# Machine-learning estimates (not first-principles results)

According to ML-r2SCAN meta-GGA, Be3P2 in I4mm has a hole effective mass m_p* of 0.37 m_0.
According to ML-r2SCAN+rVV10, PuH2Cl in R-3m has a hole effective mass m_p* of 11.0 m_0.
According to ML-r2SCAN+rVV10, K2Sc2SeO6 in C2/m has a hole effective mass m_p* of 4.2 m_0.
According to ML-r2SCAN+U, Cs2Rb3AtO6 in C2/m has a hole effective mass m_p* of 8.6 m_0.
At the ML-r2SCAN+rVV10 level, K3Na3Tl2I2Br6 in R-3m shows a hole effective mass m_p* of 1.83 m_0.
According to ML-r2SCAN+rVV10, C16H14IN5 in P2_1 has a hole effective mass m_p* of 8.6 m_0.
According to ML-r2SCAN meta-GGA, VSF3 in P4_1 has a hole effective mass m_p* of 9.3 m_0.
At the ML-r2SCAN+rVV10 level, Cs2TiP2 in Ibam shows a hole effective mass m_p* of 0.48 m_0.
According to ML-r2SCAN+rVV10, Cs2SrCeSe4 in Cmmm has a hole effective mass m_p* of 1.26 m_0.
At the ML-r2SCAN+rVV10, averaged at 300 K level, K2Mg5CdSiSe9 in P2 shows an average hole effective mass of 1.70 m_0.
At the ML-HSE06 with spin-orbit coupling where it matters, averaged at 300 K, over all directions level, Cu2MgWO2S2 in C2 shows an avg. m_h* at the HSE06 level of 0.95 m_0.
At the ML-r2SCAN+rVV10 level, C17H8Br2Pd4O2 in P-1 shows a hole effective mass m_p* of 5.1 m_0.
According to ML-r2SCAN meta-GGA, Mn(SO4)2·2H2O in P-1 has a hole effective mass m_p* of 8.1 m_0.
At the ML-r2SCAN+rVV10 level, CdTe4P10Se2 in Fdd2 shows a hole effective mass m_p* of 1.07 m_0.
At the ML-r2SCAN meta-GGA level, KNbF6 in P42/mcm shows a hole effective mass m_p* of 13.5 m_0.
At the ML-r2SCAN+U level, Ga2Se2O7 in P21/c shows a hole effective mass m_p* of 5.7 m_0.
According to ML-r2SCAN meta-GGA, olivine-type NaLuGeO4 has a hole effective mass m_p* of 3.5 m_0.
According to ML-r2SCAN+U, V3In6Fe3Br20 in Pbam has a hole effective mass m_p* of 4.7 m_0.
At the ML-r2SCAN meta-GGA level, Ca6Dy4As6S3 in C2/m shows a hole effective mass m_p* of 0.41 m_0.
According to ML-r2SCAN+U, CsMn4O8 in C2/m has a hole effective mass m_p* of 2.62 m_0.
At the ML-r2SCAN+rVV10 level, SrAu2GeS4 in I222 shows a hole effective mass m_p* of 0.49 m_0.
At the ML-r2SCAN+rVV10 level, NH4VO2(SO4)·3H2O in P21 shows a hole effective mass m_p* of 21.4 m_0.
At the ML-r2SCAN+rVV10 level, C12H12N2O16Yb2 in P-1 shows a hole effective mass m_p* of 12.8 m_0.
According to ML-r2SCAN+rVV10, C12H12BiCl3P2 in P-1 has a hole effective mass m_p* of 5.6 m_0.
At the ML-r2SCAN meta-GGA level, Tb2CuNd8O16 in P1 shows a hole effective mass m_p* of 16.0 m_0.
According to ML-r2SCAN meta-GGA, CeCuS2 in Pm has a hole effective mass m_p* of 9.2 m_0.
According to ML-r2SCAN meta-GGA, BeZnSi2N4 in I-4 has a hole effective mass m_p* of 1.40 m_0.
According to ML-r2SCAN meta-GGA, Cs3PtO2 in Pnnm has a hole effective mass m_p* of 9.2 m_0.
At the ML-r2SCAN+U level, MnGaF5 in C2/c shows a hole effective mass m_p* of 10.6 m_0.
According to ML-r2SCAN meta-GGA, AgGePS in Pca21 has a hole effective mass m_p* of 0.73 m_0.
According to ML-r2SCAN meta-GGA, Ni7(HAsO4)4(AsO4)2 in P-1 has a hole effective mass m_p* of 14.1 m_0.
According to ML-r2SCAN+U+rVV10, Tl2MnNiBr6 in P1 has a hole effective mass m_p* of 1.76 m_0.